crystal, symmetry, method, result
tetragonal La1 S4 Sb1, I41/acd, ML-r2SCAN+rVV10, S-wave velocity V_S 2.15 km s⁻¹
rhombohedral La3 Pt8 Sr1, R3m, ML-r2SCAN, VLT (10 nm film) 23.6 %
monoclinic Al17 Ce2 Co2 Si10 Ti6, P2/m, ML-r2SCAN, bare conduction-electron plasma energy E_p 2.14 eV
triclinic C15H12F2O2, P-1, ML-r2SCAN+rVV10 shifted to the HSE06 gap, absorption coefficient at 589 nm from direct transitions 0.0 per μm
LaAgGa2, Cmcm, ML-r2SCAN, minimum unscreened plasma energy over polarizations 3.44 eV
tetragonal Al5 Mn1 Nb2, P4/nmm, ML-r2SCAN, solar absorptivity of the opaque material 44.5 %
triclinic Ge1 N2 O4 Pr2 Si1, P-1, ML-r2SCAN, polaron binding energy for holes 247 meV
monoclinic Ca2 Ir1 La1 O6, P21/c, ML-r2SCAN, stiffness coefficient c12 124 GPa
tetragonal Ca2 Ru1 Sr2, P4/mmm, ML-r2SCAN, stiffness coefficient c13 14 GPa
monoclinic Mg1 Na2 O2, P21/c, ML-r2SCAN + spin-orbit coupling, band gap E_g including spin-orbit coupling (r2SCAN) 3.04 eV
hexagonal Bi1 Fe3 In2 S1, P63/m, ML-r2SCAN, bare conduction-electron plasma energy E_p 2.19 eV
VZn4Fe2Ag2Au3, P-3, ML-r2SCAN, predicted electronic band gap E_g with SOC included 0.00 eV